Estimated by a model fitted to DFT

We ran ML-predicted r2SCAN+rVV10 on trirutile ZnSb₂O₆(100) covered by orthorhombic NbB(111) (remark: this method failed a lab check: work of separation) and found that its work per unit area to separate the interface into two free surfaces is 3.58 J/m2.
When cubic ZrO₂(111) covered by hexagonal InN(0001)A is calculated with ML-predicted r2SCAN+rVV10, the work per unit area to separate the interface into two free surfaces is 1.81 J/m2.
When hexagonal Tc(101̄1) covered by rhombohedral LiPb(101̄1) is calculated with ML-predicted r2SCAN+rVV10, the work per unit area to separate the interface into two free surfaces is 2.52 J/m2.
When fcc Pt(110) covered by orthorhombic IrGe(101) is calculated with ML-predicted r2SCAN+rVV10, the work per unit area to separate the interface into two free surfaces is 3.72 J/m2.
We ran ML-predicted r2SCAN+rVV10 on hexagonal Ho(101̄0) covered by tetragonal Nb₅Si₃(100) and found that its work per unit area to separate the interface into two free surfaces is 3.34 J/m2.
We ran ML-predicted r2SCAN+rVV10 on hexagonal CuAlO₂(112̄0) covered by orthorhombic CsCuO(110) and found that its work per unit area to separate the interface into two free surfaces is 0.47 J/m2.
When a Cd(0001)/CrB-type YSi(111) stack is calculated with ML-predicted r2SCAN+rVV10 (remark: this method has passed no lab check, and failed one on pairs that react), the reversible work per unit area to separate the interface into two free surfaces is 1.33 J/m2.
We ran ML-predicted r2SCAN+rVV10 on Pnma AlO2H(100) on P312 SrGeTeO6(11-20) and found that its work per unit area to separate the interface into two free surfaces is 0.92 J/m2.
When cubic AgCl(100) covered by tetragonal AlGaAs₂(100) [zincblende (110)] is calculated with ML-predicted r2SCAN+rVV10, the work per unit area to separate the interface into two free surfaces is 1.1 J/m2.
When cubic CdTe(100) covered by CrB-type TaB(010) is calculated with ML-predicted r2SCAN+rVV10 (remark: this method failed a lab check: work of separation), the work per unit area to separate the interface into two free surfaces is 2.45 J/m2.
When hexagonal Ta₂AlC(0001) covered by hexagonal Ru(101̄0) is calculated with ML-predicted r2SCAN+rVV10, the work per unit area to separate the interface into two free surfaces is 6.43 J/m2.
We ran ML-predicted r2SCAN+rVV10 on α-V₂C(110) covered by cubic Mo₃Ge(110) and found that its work per unit area to separate the interface into two free surfaces is 6.4 J/m2.
When cubic BeS(111)B covered by trigonal SrZn₂P₂(0001) is calculated with ML-predicted r2SCAN+rVV10, the work per unit area to separate the interface into two free surfaces is 1.21 J/m2.
We ran ML-predicted r2SCAN+rVV10 on rhombohedral PdCoO₂(011̄5) covered by cubic ScAl₃(111) and found that its work per unit area to separate the interface into two free surfaces is 3.57 J/m2.
When orthorhombic MgB₄(100) covered by cubic SnTe(111) is calculated with ML-predicted r2SCAN+rVV10, the work per unit area to separate the interface into two free surfaces is 0.68 J/m2.
We ran ML-predicted r2SCAN+rVV10 on hexagonal Pd₂Ge(112̄1) covered by anti-ThCr2Si2-type Gd₂BiO₂(101) and found that its work per unit area to separate the interface into two free surfaces is 1.35 J/m2.
We ran ML-predicted r2SCAN+rVV10 on rhombohedral Ca₂PI(0001) covered by hexagonal WC(101̄1) (remark: this method failed a lab check: work of separation) and found that its work per unit area to separate the interface into two free surfaces is 0.44 J/m2.
When AlB2-type ThNi₂(101̄1) covered by tetragonal YB₄(100) is calculated with ML-predicted r2SCAN+rVV10, the work per unit area to separate the interface into two free surfaces is 2.67 J/m2.
We ran ML-predicted r2SCAN+rVV10 on orthorhombic TaVO₅(010) covered by rhombohedral RbDyO₂(0001) and found that its work per unit area to separate the interface into two free surfaces is 0.63 J/m2.
We ran ML-predicted r2SCAN+rVV10 on tetragonal Zr₅Te₄(110) covered by cubic SrPd₂(110) and found that its work per unit area to separate the interface into two free surfaces is 1.81 J/m2.
When Fm-3m PmPo(100) on I-42m V3S(110) is calculated with ML-predicted r2SCAN+rVV10, the work per unit area to separate the interface into two free surfaces is 1.83 J/m2.
When trigonal ZrSe₂(0001) covered by tetragonal CuAl₂(110) is calculated with ML-predicted r2SCAN+rVV10 (remark: this method failed a lab check: work of separation), the work per unit area to separate the interface into two free surfaces is 0.64 J/m2.
We ran ML-predicted r2SCAN+rVV10 on trigonal CaMg₂Bi₂(101̄1) covered by tetragonal ZrH₂(112) (remark: this method failed a lab check: work of separation) and found that its work per unit area to separate the interface into two free surfaces is 1.25 J/m2.
We ran ML-predicted r2SCAN+rVV10 on cubic SiC₂N₄(100) covered by cubic V₃Si(100) (remark: this method failed a lab check: work of separation) and found that its work per unit area to separate the interface into two free surfaces is 2.34 J/m2.